Neural-network predictions for real and hypothetical materials (not calculations)

Calculations on CaAl2SiO6 (space group C2) with ML-r²SCAN yield a high-frequency dielectric constant of 2.98. Calculations on Sr$_3$LaY$_2$Au$_3$S$_9$ (space group #143) with ML-r²SCAN yield a r2SCAN high-frequency relative permittivity of 6.46. Calculations on minyulite (KAl$_2$(PO$_4$)$_2$F·4H$_2$O) with ML-r2SCAN and r2SCAN+rVV10 yield a high-frequency dielectric constant of 2.37. Calculations on Tl3CrGa2W6O24 (space group P2/c) with ML-r2SCAN+U and HSE06 yield a high-frequency dielectric constant of 4.43.